Output of a DFT surrogate (not first-principles results):

We ran ML-r2SCAN+rVV10 with HSE06 band edges on a MgAl$_{2}$O$_{4}$(100)/Rb$_{2}$PtS$_{2}$(001) heterostructure and found that its VBM of MgAl$_{2}$O$_{4}$ relative to Rb$_{2}$PtS$_{2}$ is -4.4 eV. We ran ML-r2SCAN+U on Mn4Si5O15 (Cmc21) and found that its compression modulus is 87 GPa. We ran ML-r2SCAN with hybrid band edges on the 4H-SiC/amorphous P$_{0.9}$Ba$_{0.1}$O$_{1.05}$N$_{0.26}$ interface (remark: a learned potential made the glass; this method failed a lab check) and found that its ΔE$_{c}$ (barrier for electrons) is 3.8 eV. When non-crystalline BSiLaO$_{x}$N$_{y}$ (B:Si:La = 53:29:18, O:N = 53:47) is calculated with ML-r2SCAN+rVV10 (remark: a learned potential made the glass), the Young's modulus E is 87 GPa. We ran ML-r2SCAN on WSO6 (P63) and found that its electronic part of the relative permittivity (ε$_{el}$) is 4.0. When a ZrW$_{2}$ contact to InGaP$_{2}$(110) is calculated with ML-r2SCAN, the interfacial energy is -0.1 J/m^2. When Ca24AsRu5O36 (P-3) is calculated with ML-r2SCAN, the estimated bandgap is 0.1 eV. When intermetallic Mn$_{9}$Al$_{7}$ (Pm-3m) is calculated with ML-PBEsol, the electron-phonon resistivity at 300 K is 56 μΩ cm. We ran ML-HSE06 on K$_{2}$HfC$_{2}$I$_{6}$O$_{22}$ (Cm) and found that its electronic part of the relative permittivity (ε$_{el}$) is 3.5. When Cd2AuGaS4 (I-42m) is calculated with ML-r2SCAN+rVV10, the compression modulus is 69 GPa. We ran ML-r2SCAN+D3 on non-crystalline Sb$_{0.38}$Se$_{0.62}$ (remark: a learned potential made the glass) and found that its formation energy E$_{f}$ is -0.2 eV atom⁻¹. We ran ML-r2SCAN+U on Ni3HfO5 (Cmcm) and found that its effective mass of a hole (m*$_{h}$) is 2.2 m0. We ran ML-r2SCAN on protactinium cobalt hydride (PaCo$_{5}$H$_{2}$) (Cmmm) and found that its ħω_p (r²SCAN) is 2.8 eV. We ran ML-HSE06 on Cs2TiBr2F4 (C2/m) and found that its estimated bandgap is 4.0 eV. When the (13-1) face of hafnium zirconium titanium phosphide (Hf$_{4}$Zr$_{3}$TiP$_{8}$) (Pm) is calculated with an ML model of the study of adsorption in HSE06+D4 (starting from r2SCAN's structures), the HSE06-D4 E$_{ad}$ of C is 2.5 eV. When strontium iron palladium oxide (Sr$_{8}$Fe$_{2}$Pd$_{2}$O$_{13}$) (P222$_{1}$) (300 K) is calculated with ML-r2SCAN+U, the lattice thermal conductivity without isotope scattering is 2.7 W/m-K. We ran ML-r2SCAN+D3 on non-crystalline Ga$_{0.12}$Si$_{0.06}$As$_{0.08}$S$_{0.74}$ (remark: a learned potential made the glass) and found that its estimated electronic gap not counting tail states is 1.9 eV. We ran ML-r2SCAN+rVV10 with HSE06 band edges on the Ga(010)–1L-PdS$_{2}$ interface (remark: this method failed a lab check) and found that its n-type Schottky barrier is 0.6 eV. We ran ML-HSE06 on cobalt palladium vanadium selenide (Co$_{2}$PdV$_{4}$Se$_{12}$) (C2/m) and found that its estimated bandgap is 0.0 eV. When Al0.5Ga0.5As/Hg0.125Zn0.875S0.875Se0.125 on GaAs(001) is calculated with ML-HSE06 + SOC (remark: this method failed a lab check), the VBM of Al$_{0.5}$Ga$_{0.5}$As relative to Hg$_{0.125}$Zn$_{0.875}$S$_{0.875}$Se$_{0.125}$ is 0.9 eV. We ran ML-r2SCAN+rVV10 on intermetallic CaTlBi$_{2}$Ru$_{3}$ (R-3m) and found that its enthalpy of formation is 0.0 eV atom⁻¹. We ran ML-r2SCAN+rVV10 with HSE06 band edges on Fm-3m LaMg3(100) on Pnma YScO3(100) (remark: this method failed a lab check) and found that its n-type Schottky barrier is 1.7 eV. We ran ML-PBEsol on intermetallic Ni$_{2}$Cu (I4/mmm) and found that its electron-phonon resistivity at 300 K is 2.6 μΩ cm. When the (010) surface of Ba7GeO2(O2)7 (Cm) is calculated with ML-r2SCAN, the E$_{surf}$ is 0.6 J/m^2. We ran ML-r2SCAN+rVV10 on Sr5Ag2Pd2 (C222) and found that its compression modulus is 30 GPa. When Fm-3m TiN(100) on Fd-3m Ca2Ta2O7(110) is calculated with ML-r2SCAN+rVV10 with HSE06 band edges (remark: this method failed a lab check), the n-type Schottky barrier is 0.8 eV. We ran ML-r2SCAN with HSE06 band edges on a substitutional N impurity at the O site (NO) in Li$_{2}$P$_{4}$O$_{11}$ (R-3c) (remark: further charges may be stable) and found that its (0/+) defect level above the top of the valence band is 0.4 eV. We ran ML-r2SCAN+rVV10 on La2SiBr2 (R-3m) and found that its effective mass of a hole (m*$_{h}$) is 1.8 m0. We ran ML-HSE06 + SOC on Sn/SiGe (Ge fraction 0.25) on Si$_{0.5}$Ge$_{0.5}$(001) (remark: this method failed a lab check) and found that its CBM of Si$_{0.75}$Ge$_{0.25}$ relative to Sn is -0.3 eV. When C$_{10}$H$_{10}$SrO$_{8}$S$_{2}$ (C2/c) is calculated with ML-r2SCAN+rVV10, the conduction-band effective mass is 5 m0. We ran ML-r2SCAN on the (10-12) surface of GaHf3N2 (P63/mmc) and found that its r2SCAN-calculated fluorine adsorption energy ΔE_F is -3.0 eV. When InAlAs (In fraction 0.8125)/AlSb on InAs(110) is calculated with ML-HSE06 + SOC (remark: this method failed a lab check), the VBM of In$_{0.8125}$Al$_{0.1875}$As relative to AlSb is -0.3 eV.